crystal & space group & case & functional & ΔE_ads of H (HSE06-D4) [eV] \\
\hline
B3 Lu1 & Amm2, orthorhombic & (001) slab & an ML model of the study of adsorption in HSE06+D4 (starting from r2SCAN's structures) & -1.42 \\